According to ML-r2SCAN meta-GGA, TaTmSi [#156] has a Debye temperature of 291 K.
At the ML-r2SCAN meta-GGA level, CaCu2Si [P63/mmc] shows a resistivity times mean free path along best axis of 11.1 ×10⁻¹⁶ Ω m².
According to ML-r2SCAN meta-GGA, Au2AgY4 [#166] has an interband ε2 (1.25 eV) of 22.6.
According to ML-r²SCAN and HSE06, Sr3Zr2Te3Ru3O24 [P31] has a largest shear d of 14.9 pC/N.
According to ML-r2SCAN meta-GGA, IrLa2 [#62] has a plasmonic quality −ε1/ε2 at 633 nm of 0.11.
At the ML-r2SCAN meta-GGA level, Mg2ZrGe2 [#63] shows a states at Fermi level with spin-orbit coupling of 0.321 per eV per atom.
At the ML-r²SCAN + spin-orbit coupling level, NpTlCl5 [#15] shows a conduction spin splitting coefficient α of 0.0000 eV Å.
At the ML-r2SCAN meta-GGA level, SnAl2Ga3Ba5 [#187] shows a rms Fermi velocity of 4.03 ×10⁵ m/s.
At the ML-r²SCAN+rVV10 level, Bi5Ag6In5Mg3 [#123] shows a hydrostatic bulk modulus of 53 GPa.
At the ML-r2SCAN meta-GGA level, NiYC [#129] shows a largest atomic moment of 0.278 μB.
At the ML-r²SCAN+rVV10 level, Ga4InCoTe8 [#4] shows a density of 5.73 g/cm³.
At the ML-r2SCAN meta-GGA level, Fe14PtV [#140] shows a cohesive energy of 4.80 eV/atom.
According to ML-r2SCAN meta-GGA, InMn2Ra4I12O37 [#149] has a mean sound speed of 2.07 km/s.
At the ML-r2SCAN meta-GGA level, WPd4Ta5 [#123] shows a permittivity at 633 nm (ε2) of 23.2.
At the ML-r2SCAN meta-GGA level, Pd2HgGa2Cr2Mn2 [#44] shows a states at Fermi level of 0.342 per eV per atom.
At the ML-r2SCAN meta-GGA level, Al2Mg [#164] shows an absorption of a small sphere in water (400 to 700 nm) of 3.45 μm²/μm³.